Rb3LaY2S6 (C2/m) was studied in ML-r2SCAN+rVV10, where its hole effective mass mh* equals 1.17 m0.
the In2N4Y5 (100) surface (Cmce, no. 64) was studied in ML-r2SCAN meta-GGA, where its energy of fluorine adsorption with the regularized-restored SCAN (r²SCAN) functional equals -2.73 eV.
Within ML-r2SCAN with HSE06 band edges, ErPt2 on diamond(110) (remark: this method failed a lab check; 4f levels left out) is found to have an n-type Schottky barrier height of 4.12 eV.
crystalline Zr3Mo on amorphous ZrO2 was studied in ML-r2SCAN meta-GGA (remark: a learned potential made the glass), where its unrelaxed interfacial separation energy per unit area equals 4.13 J/m2.
MgFe3O8 (C2/m) was studied in ML-r2SCAN+U and PBEsol+U, where its εs equals 19.1.
Within ML-r2SCAN meta-GGA, CCaCsFO3 (P-62m, no. 189) (remark: without LO-TO splitting) is found to have a highest-frequency Γ mode without LO–TO splitting of 1476 cm⁻¹.
Within ML-r2SCAN meta-GGA, Ga2O12V3Y (I-42d, no. 122) is found to have an ion-clamped dielectric constant (r²SCAN) of 3.96.
the lanthanum aluminate (130) surface (Imma, no. 74) was studied in ML-r2SCAN meta-GGA, where its E_surf equals 1.61 J/m2.